Estimates, from a fitted model

Table. ML-estimated polycrystalline bulk modulus [GPa].
CrCo2H2O5: 108
OsV5: 220
Ir4Ga8Si: 162
Ta3P0.94N0.06: 237
CaRe2O8: 26.5
NiH2: 144
Si2Ru: 199
Mg5Ge0.66P0.34B2: 70
Ga2Sm2BaS7: 56
BaLi2Sb: 29.3
InCe: 52
CsNiO6PrSr2: 86
Ba2SrTl2Cu2O8: 108
Mn3Al2Ge3O12: 172
RuPdO4: 215
PtC2: 183
VHoS4: 61
GaSrO3: 138
La1.2Pr0.8Ge3Au: 86
OBr: 8.9
BaSiP2: 55
Na0.45Ca0.55Mg0.46Ti0.54Si2O6: 113
LiSbCl2F12: 12.2
EuS2MoTe: 62
Mg0.3Mn0.7Cr2O4 [Fd-3m, no. 227]: 199
ZrSb: 95
La2As: 62
ZnH2: 23.2
CoH3: 97
Li2.85Na0.15P: 32.8
TmIn6S8 [R-3]: 51
OsC2: 379